Surrogate-model predictions

Calculations on PtAs$_{2}$(100) (Pa$\bar{3}$)/InAs(100) (F$\bar{4}$3m) with estimated r²SCAN+rVV10 yield an ideal work of separation of 1.3 J m⁻². With estimated r²SCAN+rVV10, we obtain for TiC(100) (Fm$\bar{3}$m)/NiMnSb(100) (F$\bar{4}$3m) an ideal work of separation of 3 J m⁻². With estimated r²SCAN+rVV10, we obtain for SnSe(010) (Cmcm)/KSnAs(10$\bar{1}$0) (P6$_{3}$mc) an ideal work of separation of 0.5 J m⁻². Calculations on Pm-3m YbPd(110) on P63mc MoN(10-10) with estimated r²SCAN+rVV10 yield an ideal work of separation of 2.6 J m⁻². Calculations on LaH$_{2}$(111) (Fm$\bar{3}$m)/TiSi$_{2}$(001) (Fddd) with estimated r²SCAN+rVV10 yield an ideal work of separation of 2 J m⁻². Calculations on Fm-3m Ir(110) on C2/m Pt3Si(11-1) with estimated r²SCAN+rVV10 yield an ideal work of separation of 4.3 J m⁻². Calculations on YAg(111) (Pm$\bar{3}$m)/Tc(0001) (P6$_{3}$/mmc) with estimated r²SCAN+rVV10 yield an ideal work of separation of 3.1 J m⁻². Calculations on CoSi$_{2}$(111) (Fm$\bar{3}$m)/BiFeO$_{3}$(11$\bar{2}$0) (R3c) with estimated r²SCAN+rVV10 (remark: this method failed a lab check: work of separation) yield an ideal work of separation of 2 J m⁻². With estimated r²SCAN+rVV10, we obtain for Pm-3m MgPd(100) on P63/mmc Er(0001) an ideal work of separation of 3.6 J m⁻². With estimated r²SCAN+rVV10, we obtain for Mo(110) in contact with BaSO$_{4}$(100) (remark: this method failed a lab check: a work of adhesion's change between two substrates) an ideal work of separation of 0.8 J m⁻². With estimated r²SCAN+rVV10, we obtain for Pt$_{5}$Se$_{4}$(001) (P2$_{1}$/c)/Rb$_{2}$O(110) (Fm$\bar{3}$m) (remark: this method failed a lab check: work of separation) an ideal work of separation of 1.1 J m⁻². Calculations on Fm-3m ZrC(100) on Fm-3m Au(100) with estimated r²SCAN+rVV10 yield an ideal work of separation of 2.3 J m⁻². With estimated r²SCAN+rVV10, we obtain for ZrTe(10$\bar{1}$0) (P$\bar{6}$m2)/AgGaTe$_{2}$(101) (I$\bar{4}$2d) (remark: this method failed a lab check: work of separation) an ideal work of separation of 0.3 J m⁻². Calculations on PdCoO$_{2}$(01$\bar{1}$5) (R$\bar{3}$m)/MnPt(110) (P4/mmm) with estimated r²SCAN+rVV10 yield an ideal work of separation of 3 J m⁻². With estimated r²SCAN+rVV10, we obtain for Nd$_{2}$O$_{2}$Se(01$\bar{1}$1) (P$\bar{3}$m1)/ZnS(110) (F$\bar{4}$3m) an ideal work of separation of 0.7 J m⁻². With estimated r²SCAN+rVV10, we obtain for InPS$_{4}$(100) (I$\bar{4}$)/PtF$_{4}$(010) (Fdd2) an ideal work of separation of 1.1 J m⁻². Calculations on Cu(111) (Fm$\bar{3}$m)/AuSn$_{4}$(001) (Ccce) with estimated r²SCAN+rVV10 yield an ideal work of separation of 1.9 J m⁻². Calculations on Ti$_{6}$Ge$_{5}$(010) (Ibam)/YGe$_{3}$(010) (Cmcm) with estimated r²SCAN+rVV10 yield an ideal work of separation of 2.5 J m⁻². Calculations on Ca$_{4}$P$_{2}$O(001) (I4/mmm)/RbCaF$_{3}$(100) (Pm$\bar{3}$m) with estimated r²SCAN+rVV10 yield an ideal work of separation of 1.1 J m⁻². With estimated r²SCAN+rVV10, we obtain for Im-3m Li(111) on P21/c MoO2(010) an ideal work of separation of 2.7 J m⁻². Calculations on TaC(100) (Fm$\bar{3}$m)/MgAu(100) (Pm$\bar{3}$m) with estimated r²SCAN+rVV10 yield an ideal work of separation of 2.8 J m⁻². Calculations on Be(0001) on TiC(001) (rock salt structure) with estimated r²SCAN+rVV10 (remark: this method has passed no lab check, and failed one on pairs that react) yield an ideal work of separation of 2.5 J m⁻². With estimated r²SCAN+rVV10, we obtain for AlP(110) (F$\bar{4}$3m)/CaZrO$_{3}$(010) (Pnma) an ideal work of separation of 1.6 J m⁻². Calculations on Ta$_{2}$C(01$\bar{1}$1) (P$\bar{3}$m1)/InN(11$\bar{2}$0) (P6$_{3}$mc) with estimated r²SCAN+rVV10 (remark: this method failed a lab check: work of separation) yield an ideal work of separation of 3 J m⁻².